Output of a DFT surrogate for materials that may not exist (not first-principles results).

compound; space group; case; theory; median free path (heat carriers) [nm]
Rb₃B₃MoS₄O₃; P2₁/c; 300 K; ML-r2SCAN+rVV10; 10.1